Values estimated by a neural network for possibly hypothetical materials (not first-principles results):

ordered Mg$_{1.5}$Cd$_{0.5}$F$_{5}$ (P2) was studied in ML-r2SCAN meta-GGA, where its bulk modulus B$_{0}$ equals 62 GPa.

ScRuGa (Imma) was studied in ML-r2SCAN meta-GGA, where its bulk modulus B$_{0}$ equals 147 GPa.

Ca$_{3}$Nb$_{2}$N$_{6}$ (I4/mmm) was studied in ML-r2SCAN meta-GGA, where its bulk modulus B$_{0}$ equals 127 GPa.

Within ML-r2SCAN meta-GGA, Ba$_{2}$PoO$_{4}$ (P1) is found to have a bulk modulus B$_{0}$ of 48.4 GPa.